Learned estimates of DFT results (not calculations).

With ML-r²SCAN, we obtain for a neutral Al vacancy in Y2Al3Si4 (Cmce) (Al-rich) a formation energy of 0.4 eV. Calculations on Zr2Ga on CdSe(10-10) with ML-r²SCAN yield an interfacial energy of -0.4 J/m2. Calculations on Ga(010) deposited on MgO(110) with ML-r2SCAN+rVV10 with HSE06 band edges yield a Schottky barrier Φn of 2.7 eV. Calculations on CdBeTe2 (Cm) with ML-r2SCAN+rVV10 yield a hole effective mass of 0.5 mₑ. With ML-r2SCAN with HSE06 band edges, we obtain for the BeCu/InGaP2(110) interface (remark: this method failed a lab check) a Schottky barrier Φn of 0.8 eV. With an ML model of the study of a defect (r2SCAN+rVV10, against HSE06's band edges, with one trapped carrier's self-interaction removed), we obtain for arsenic replacing selenium in monoclinic CdZn2Se3 (Cc) (remark: further charges may be stable) a mid-gap defect formation energy in the most favourable chemical-potential limit of 0.7 eV. Calculations on a (01-1)-oriented triclinic Nb3AsSe2O6 surface (P-1) (from the bulk band edges) with ML-r²SCAN yield an ionisation energy of 5.1 eV. With ML-DD-r2SCANH with spin-orbit coupling, we obtain for triclinic Mg8Zn8OTe8Se7 (P1) a predicted energy gap of 2.6 eV.